Learned estimates of DFT results for real and hypothetical materials (not calculations).

| Compound | Symmetry | Method | Remark | Result |
|---|---|---|---|---|
| BaSrCa2Sb2O | I4mm | ML-r2SCAN and r2SCAN+rVV10 | - | clamped-ion dielectric permittivity ε(∞) 7.59 |
| Y3Au2/4H-SiC(0001) metal-semiconductor junction | - | ML-r2SCAN with HSE06 band edges | this method failed a lab check | electron injection barrier 1.18 eV |
| PdH/CdTe(110) metal-semiconductor junction | - | ML-r2SCAN with HSE06 band edges | this method failed a lab check | electron injection barrier 0.21 eV |
| amorphous Hf45K42Nb13 oxide | - | ML-r²SCAN | a learned potential made the glass | total dielectric constant (electronic + ionic) 13.0 |